Surrogate-model predictions

## cubic ThN(111) on cubic AlAs(110)
estimated r²SCAN+rVV10 results
remark: this method failed a lab check: work of separation
work of separation: 2.06 J/m²

## orthorhombic Co2Si(001) on rhombohedral GeTe(11-20)
estimated r²SCAN+rVV10 results
remark: this method failed a lab check: work of separation
work of separation: 2.22 J/m²

## orthorhombic InOF(011) on trigonal BiPO4(10-10)
estimated r²SCAN+rVV10 results
work of separation: 1.1 J/m²

## hexagonal WC(10-11) on monoclinic Ni3Sn4(100)
estimated r²SCAN+rVV10 results
work of separation: 3.55 J/m²

## cubic Mo3Ge(111) on orthorhombic Ca2GeO4(101)
estimated r²SCAN+rVV10 results
remark: this method failed a lab check: work of separation
work of separation: 1.53 J/m²

## orthorhombic ZrGe2(010) on cubic MgIn2S4(100)
estimated r²SCAN+rVV10 results
remark: this method failed a lab check: work of separation
work of separation: 1.44 J/m²

## cubic ZrMo2(110) on cubic HfB12(100)
estimated r²SCAN+rVV10 results
work of separation: 5.22 J/m²

## hexagonal Zr(10-11) on cubic ZnSe(110)
estimated r²SCAN+rVV10 results
remark: this method failed a lab check: work of separation
work of separation: 2.24 J/m²

## W(110) on top of Ti-terminated 211 MAX-type Ti2AlN(0001)
estimated r²SCAN+rVV10 results
remark: this method has passed no lab check, and failed one on pairs that react
work of separation: 6.2 J/m²

## cubic BaMoO3(111) on tetragonal Nb3Si2(100)
estimated r²SCAN+rVV10 results
work of separation: 3.31 J/m²

## Pmn21 TaIrTe4(001) on Pnma SrTa2O6(101)
estimated r²SCAN+rVV10 results
remark: this method failed a lab check: work of separation
work of separation: 0.43 J/m²

## tetragonal In(110) on hexagonal YB2(11-20)
estimated r²SCAN+rVV10 results
work of separation: 2.05 J/m²

## tetragonal Cu2CdGeTe4(001) on cubic KF(100)
estimated r²SCAN+rVV10 results
work of separation: 0.28 J/m²

## Pm-3m HoRh(110) on Pbcn AlTaO4(010)
estimated r²SCAN+rVV10 results
remark: this method failed a lab check: work of separation
work of separation: 1.99 J/m²

## hexagonal HfB2(0001) on rhombohedral LaAlO3(10-11)
estimated r²SCAN+rVV10 results
remark: this method failed a lab check: work of separation
work of separation: 1.95 J/m²

## tetragonal Nb5Te4(100) on cubic Nb3Ge(100)
estimated r²SCAN+rVV10 results
work of separation: 1.53 J/m²

## Pm-3n Mo3Si(100) on Pbcn W2C(111)
estimated r²SCAN+rVV10 results
work of separation: 5.01 J/m²

## Cu(001) on top of Al-terminated 211 MAX-type Nb2AlC(0001)
estimated r²SCAN+rVV10 results
remark: this method has passed no lab check, and failed one on pairs that react
work of separation: 3.66 J/m²

## tetragonal MnGa(001) on cubic Ca4Al6O13(100)
estimated r²SCAN+rVV10 results
remark: this method failed a lab check: work of separation
work of separation: 1.17 J/m²

## Ni(001) on top of rutile-type ZnF2(110)
estimated r²SCAN+rVV10 results
remark: this method failed a lab check: a work of adhesion's change between two substrates
work of separation: 0.96 J/m²

## cubic LuIr2(111) on cubic AgCl(100)
estimated r²SCAN+rVV10 results
remark: this method failed a lab check: work of separation
work of separation: 2.41 J/m²

## Pm-3m SrMg(111) on Fm-3m MgO(100)
estimated r²SCAN+rVV10 results
remark: this method failed a lab check: work of separation
work of separation: 0.55 J/m²

## orthorhombic SrRuO3(010) on tetragonal SrWO4(001)
estimated r²SCAN+rVV10 results
remark: this method failed a lab check: work of separation
work of separation: 1.52 J/m²

## tetragonal Ba2PbO4(001) on orthorhombic GeS(100)
estimated r²SCAN+rVV10 results
work of separation: 0.92 J/m²

## Pm-3m LuMg(111) on Fm-3m PtSn2(111)
estimated r²SCAN+rVV10 results
work of separation: 2.67 J/m²

## Pm-3m TmTl(110) on P63mc CdSe(10-10)
estimated r²SCAN+rVV10 results
remark: this method failed a lab check: work of separation
work of separation: 1.22 J/m²

## P63/mmc Co(10-10) on P4/nmm SmSF(001)
estimated r²SCAN+rVV10 results
remark: this method failed a lab check: work of separation
work of separation: 1.81 J/m²

## rhombohedral KPrS2(10-14) on rhombohedral KLaS2(10-14)
estimated r²SCAN+rVV10 results
work of separation: 0.96 J/m²

## rhombohedral KPrTe2(10-14) on cubic SiC2N4(100)
estimated r²SCAN+rVV10 results
work of separation: 0.67 J/m²

## RuAl(110) on LiF(001) (rock salt structure)
estimated r²SCAN+rVV10 results
remark: this method failed a lab check: a work of adhesion's change between two substrates
work of separation: 0.35 J/m²

## rhombohedral KSmS2(10-14) on cubic CdS(110)
estimated r²SCAN+rVV10 results
work of separation: 0.69 J/m²

## Fm-3m BaS(100) on P42/ncm AuBr(001)
estimated r²SCAN+rVV10 results
work of separation: 0.25 J/m²